Machine-learning estimates, not calculations

[surrogate HSE06] SiO2, interstitially diffusing Ag [+2], α-quartz: hopping barrier for long-range diffusion = 0.2 eV
[ML-predicted HSE06] bixbyite Sc2O3, complex of a Ti atom occupying a Sc site and a Sc vacancy (remark: shallow levels aren't counted): thermodynamic -2/-3 level above the valence band = 4.84 eV
[estimated HSE06] zinc-blende ZnTe, Ta on Zn's site next to interstitial Cu: energy released by the reaction Ta_Zn(0) + Cu_i(-1) → Ta_Zn–Cu_i(-1) = 0.51 eV
[surrogate HSE06] bulk 2H-WS2, complex of P in place of one S atom and a Zr atom occupying a W site: fixed-charge binding energy for P_S(-1) + Zr_W(-1) → P_S–Zr_W(-2) = -0.41 eV
[estimated HSE06] InGaZnO4 (P2/m), complex of B occupying one In site and the Ag-on-Ga substitution at nearest-neighbour separation, an ordered alloy (remark: shallow levels aren't counted): E_C − ε(-1/-2) = 1.29 eV
[ML-estimated HSE06] β-Ga2O3, nearest-neighbor pair of a Si_Ga substitution and Na at a Ga site: binding energy (positive if they attract) (Na_Ga(-2) + Si_Ga(+1) → Na_Ga–Si_Ga(-1)) = 0.99 eV
[ML-HSE06] rutile (TiO2), S_O-N_i pair (remark: shallow levels aren't counted): location of ε(+1/0) above the valence band edge = 2.04 eV
[surrogate HSE06] monoclinic HfO2, extra, interstitial O atom beside interstitial Fe: binding energy (attraction positive) for Fe_i(+2) + O_i(0) → Fe_i–O_i(+2) = 0.82 eV
[ML-estimated HSE06] CaF2 (Fm-3m), nearest-neighbor pair of an Y_Ca substitution and Mg in place of one Ca atom: Fermi-level-dependent binding energy at mid-gap = 0.16 eV
[ML-predicted HSE06] alpha-Al2O3, Br on O's site next to N on O's site (remark: shallow levels aren't counted): ε(0/-2) above the valence band maximum = 7.84 eV
[ML-predicted HSE06] diamond-cubic Ge (Fd-3m), one Sn atom in place of a host Ge atom paired with Ni at an interstitial site at nearest-neighbour distance: binding energy with pair and constituents neutral = -0.03 eV
[ML-HSE06] hexagonal GaN, manganese replacing a gallium atom paired with a Nb_Ga substitution (remark: shallow levels aren't counted): +1/0 level, VBM-referenced = 2.45 eV
[ML-estimated r2SCAN] wurtzite AlN, 0 state of diffusing Ar interstitials: migration energy = 0.88 eV
[ML-estimated HSE06] zinc-blende GaAs, K on Ga's site next to Li on Ga's site (remark: shallow levels aren't counted): 0/-1 level, VBM-referenced = 0.42 eV
[ML-predicted HSE06] In0.5Ga0.5As, with In and Ga in alternate (001) planes (the real alloy is mostly random), Sn at a site normally held by In as a nearest neighbour of the Y_Ga substitutional defect: binding energy of the complex formed via Sn_In(+1) + Y_Ga(0) → Sn_In–Y_Ga(+1) = 0.02 eV
[ML-estimated HSE06] rutile GeO2, Ga_Ge-Mn_i complex: reaction energy gain for Ga_Ge(-1) + Mn_i(0) → Ga_Ge–Mn_i(-1) = 0.21 eV
[ML-HSE06] zinc-blende AlAs, Ga_Al-Re_Al complex: binding energy (positive if they attract) (Ga_Al(0) + Re_Al(+2) → Ga_Al–Re_Al(+2)) = 0.01 eV
[ML-estimated HSE06] bixbyite In2O3, substitutional Re on the In site in the first coordination shell of the Sn_In substitutional defect: stabilization energy of the pair in Re_In(+3) + Sn_In(+1) → Re_In–Sn_In(+4) = -0.96 eV
[surrogate HSE06] zincite (ZnO), first-neighbour pair formed by substitutional Sr on the Zn site and a vacancy on the Zn sublattice (remark: shallow levels aren't counted): -1/-2 level below the conduction band minimum = 1.29 eV
[ML-predicted HSE06] litharge-type SnO, complex of F at an O site and a Cr atom at an interstitial site: stabilization energy of the pair in F_O(+1) + Cr_i(+2) → F_O–Cr_i(+3) = -0.37 eV
[ML-predicted HSE06] zinc-blende BAs, one Y atom in place of a host B atom directly beside an interstitial Fe atom (remark: shallow levels aren't counted): +2/+1 ionization level above the VBM = 0.16 eV
[ML-HSE06] 4H-SiC, 1NN complex of one F atom in place of a host C atom with the Br-on-C substitution: reaction energy gain for Br_C(-1) + F_C(+1) → Br_C–F_C(0) = 1.9 eV
[ML-predicted HSE06] orthorhombic Si2N2O, Sn(i) carrying total charge 0: migration barrier = 0.9 eV
[estimated HSE06] β-Si3N4, Li replacing a Si atom paired with substitutional Te on the N sublattice: binding energy (positive if they attract) (Li_Si(0) + Te_N(+1) → Li_Si–Te_N(+1)) = 4.49 eV
[ML-estimated HSE06] C-type Y2O3, N on O's site next to Sb on Y's site: defect-pair binding energy for N_O(-1) + Sb_Y(-2) → N_O–Sb_Y(-3) = 0.01 eV
[surrogate HSE06] zinc-blende CdTe, nearest-neighbour pair of the Li-on-Cd substitution and an extra O atom between lattice sites: binding energy for all-neutral constituents = 0.72 eV
[ML-HSE06] rutile SnO2 (P42/mnm), Ba on the Sn site next to an In atom occupying a Sn site: energy released by the reaction Ba_Sn(0) + In_Sn(0) → Ba_Sn–In_Sn(0) = 1.03 eV
[surrogate r2SCAN] LaAlO3 (R-3c), diffusing Ca interstitials carrying total charge +2, rhombohedral: diffusion barrier = 1.52 eV
[ML-predicted HSE06] cuprite (Cu2O), Te occupying one O site next to the Cr_i defect: binding energy (positive if they attract) (Te_O(0) + Cr_i(0) → Te_O–Cr_i(0)) = 0.23 eV
[ML-HSE06] diamond cubic Si (Fd-3m), Pd_Si-Fe_i pair (remark: shallow levels aren't counted): thermodynamic charge transition level (+1/0) from the valence band = 0.46 eV
[estimated HSE06] zinc-blende GaP, interstitial Mn atom and an empty P lattice site on neighbouring sites: energy released by the reaction v_P(-2) + Mn_i(0) → v_P–Mn_i(-2) = 2.17 eV
[ML-r2SCAN] rock-salt MgO, mobile interstitial C [-2]: migration enthalpy = 2.16 eV